In place of calculations or measurements, all entries below give a machine-learned model's estimate of what the named method would yield. Some random noise has been added.

The ML-estimated HSE06 interstitial trapping energy (energy before capture minus energy after, neutral charge states throughout) for the defect in silicon made by adding Pd at an interstitial site to the vacancy-dopant cluster Sb2V is about 2.9 eV.
Turning to a defect pair in silicon with interstitial Cr next to the Pd_i defect, the ML-estimated HSE06 pair stabilization energy (energy saved by combining two neutral defects into a neutral complex) amounts to 1.1 eV.
What does ML-estimated HSE06 give for the binding energy (energy released when two neutral defects form a neutral pair) of silicon with one Pd atom in an interstitial position sitting right next to Fe at a site normally held by Si? about 1.7 eV.
Modelling Ag occupying one Ge site and the Ni interstitial on neighbouring sites in Ge with ML-estimated HSE06, one finds that the pair binding strength (energy by which the neutral pair lies below its separate neutral constituents) is 1.4 eV.
Density functional theory with ML-estimated HSE06 puts the binding energy of the added interstitial for one Au atom in an interstitial position held at a dopant-vacancy complex of composition Sn3V in Si (remark: all defects neutral) at 3.3 eV.
Within the ML-estimated HSE06 approximation, the neutral-pair binding energy for Sr at a site normally held by Si in the first coordination shell of Sr occupying one Si site in SiGe (F-43m) takes the value 1.5 eV.
Based on ML-estimated HSE06, the pair binding strength (energy by which the neutral pair lies below its separate neutral constituents) for Sc at an interstitial site adjacent to the As_Ge substitutional defect in SiGe, ordered as zinc blende (the real alloy is random) is estimated at 0.17 eV.
Within ML-estimated HSE06, the neutral binding energy (referenced to the two isolated neutral defects, positive if pairing is favoured) for a single P atom replacing Ge directly beside Cd at a site normally held by Ge in SiGe, ordered as zinc blende (the real alloy is random) comes to about 1.4 eV.
Entry for vanadium on the Si sublattice next to an interstitial B atom in silicon: ML-estimated HSE06 neutral-pair binding energy = about 2.4 eV.
